Estimated by a model fitted to DFT

Q: What does ML-predicted r²SCAN+rVV10 give for α-Ti3SiC2(0001)/CsCl-type NdZn(111)?
A: The interface separation energy is 3.51 J m⁻².

Task: estimate the ML-predicted r²SCAN+rVV10 result for fcc Pt(110)/orthorhombic Bi2S3(100) (remark: this method failed a lab check: work of separation).
Answer: interface separation energy 1.55 J m⁻²

Q: What does ML-predicted r²SCAN+rVV10 give for cubic Mo3Si(100)/cubic NaCl(100) (remark: this method failed a lab check: work of separation)?
A: The interface separation energy is 0.62 J m⁻².

Q: What does ML-predicted r²SCAN+rVV10 give for fcc Al(111)/tetragonal Y2BiO2(001)?
A: The interface separation energy is 2.13 J m⁻².

Q: What does ML-predicted r²SCAN+rVV10 give for orthorhombic PbZrO3(001)/cubic CsCl(100)?
A: The interface separation energy is 0.67 J m⁻².

Task: estimate the ML-predicted r²SCAN+rVV10 result for tetragonal PdHg(110)/hexagonal MoN(10-11).
Answer: interface separation energy 2.22 J m⁻²

Task: estimate the ML-predicted r²SCAN+rVV10 result for monoclinic NbTe2(20-1)/orthorhombic TiSi(001).
Answer: interface separation energy 1.35 J m⁻²

Q: What does ML-predicted r²SCAN+rVV10 give for L21 Co2FeAl(111)/chalcopyrite MgGeAs2(110) (remark: this method failed a lab check: work of separation)?
A: The interface separation energy is 2.58 J m⁻².